Machine-learning estimates, not calculations

formula & functional & remark & W_sep [J m⁻²] \\
\hline
AlAs(111)A (F4̄3m)/SrMg₂As₂(0001) (P3̄m1) junction & estimated r2SCAN+rVV10 & - & 0.99 \\
Bi(011̄2) (R3̄m)/Rh₂P(110) (Fm3̄m) junction & estimated r2SCAN+rVV10 & - & 1.94 \\
Pd₃B(001) (Pnma)/Ge₂ON₂(110) (Cmc2₁) junction & estimated r2SCAN+rVV10 & this method failed a lab check: work of separation & 2.04 \\
NdTe(100) (Fm3̄m)/Cu₂SnTe₃(010) (Imm2) junction & estimated r2SCAN+rVV10 & - & 0.8 \\
Fd-3m Bi2Ru2O7(100) on Pnma TiSi(110) & estimated r2SCAN+rVV10 & - & 2.46 \\
Sc₅Ge₃(0001) (P6₃/mcm)/Rh(100) (Fm3̄m) junction & estimated r2SCAN+rVV10 & - & 4.24 \\
MoP₂(111) (Cmc2₁)/Ac(110) (Fm3̄m) junction & estimated r2SCAN+rVV10 & - & 2.33 \\
Ni₂Si(100) (Pnma)/Pd₇Se₄(010) (P2₁2₁2) junction & estimated r2SCAN+rVV10 & - & 3.03 \\
LaSb(100) (Fm3̄m)/LaRu₂(100) (Fd3̄m) junction & estimated r2SCAN+rVV10 & - & 1.84 \\
P6/mmm ZrB2(11-20) on Pmmn Ag3Sn(100) & estimated r2SCAN+rVV10 & - & 2.26 \\
Ti(0001) (P6₃/mmc)/Ru₅Si₃(100) (Pbam) junction & estimated r2SCAN+rVV10 & - & 5.61 \\
Mo₂N(100) (I4₁/amd)/Ni₂In₃(0001) (P3̄m1) junction & estimated r2SCAN+rVV10 & - & 2.24 \\
KBr(100) (Fm3̄m)/Rb₂PtS₂(001) (Immm) junction & estimated r2SCAN+rVV10 & - & 0.31 \\
SrS(100) (Fm3̄m)/ZrO₂(111) (Fm3̄m) junction & estimated r2SCAN+rVV10 & - & 0.61 \\
ThIr₅(112̄1) (P6/mmm)/YRh₂(111) (Fd3̄m) junction & estimated r2SCAN+rVV10 & - & 4.38 \\
P21/c MoO2(10-1) on Fm-3m Na2Se(111) & estimated r2SCAN+rVV10 & this method failed a lab check: work of separation & 0.62 \\
Nb₃S₄(112̄0) (P6₃/m)/Ag₃PSe₄(010) (Pmn2₁) junction & estimated r2SCAN+rVV10 & this method failed a lab check: work of separation & 0.52 \\
Ru(0001) on LaAlO3(11−20) (rhombohedral perovskite structure) & estimated r2SCAN+rVV10 & this method failed a lab check: a work of adhesion's change between two substrates & 1.46 \\
Zr(0001) on B-ended Mo2B(001) (CuAl2 structure) & estimated r2SCAN+rVV10 & this method has passed no lab check, and failed one on pairs that react & 4.65 \\
Fm-3m AcH2(111) on P63/mcm Ti5Si3(0001) & estimated r2SCAN+rVV10 & - & 2.44 \\
Pm-3m Ti3AlN(110) on Pm-3m TiRe(100) & estimated r2SCAN+rVV10 & - & 5.92 \\
Pd₄S(001) (P4̄2₁c)/Fe(111) (Im3̄m) junction & estimated r2SCAN+rVV10 & - & 3.85 \\
AcOCl(001) (P4/nmm)/Mg₂NF(101) (I4₁/amd) junction & estimated r2SCAN+rVV10 & - & 0.35 \\
Ti₃AlC₂(0001) (P6₃/mmc)/Li(111) (Im3̄m) junction & estimated r2SCAN+rVV10 & - & 1.85 \\
Im-3m Fe(110) on P63/mmc Nb2GaC(10-10) & estimated r2SCAN+rVV10 & - & 2.63 \\
RhF₃(011̄2) (R3̄c)/Nb₂O₅(100) (C2/c) junction & estimated r2SCAN+rVV10 & - & 1.39 \\
F-43m GaP(111)A on P-3m1 MgBe2N2(0001) & estimated r2SCAN+rVV10 & - & 0.51 \\
Pb(111) on SrHfO3(001) (orthorhombic perovskite structure) & estimated r2SCAN+rVV10 & this method failed a lab check: a work of adhesion's change between two substrates & 0.62 \\
ZrRu(111) (Pm3̄m)/MgO(100) (Fm3̄m) junction & estimated r2SCAN+rVV10 & this method failed a lab check: work of separation & 1.08 \\
R-3m PdCoO2(01-12) on R-3m CuAlO2(11-20) & estimated r2SCAN+rVV10 & this method failed a lab check: work of separation & 1.36 \\
Fm-3m NdSe(100) on P-3m1 Ba3MgNb2O9(01-11) & estimated r2SCAN+rVV10 & this method failed a lab check: work of separation & 2.11 \\
LaNbO₄(221̄) (C2/c)/RbDyO₂(101̄4) (R3̄m) junction & estimated r2SCAN+rVV10 & - & 1.09 \\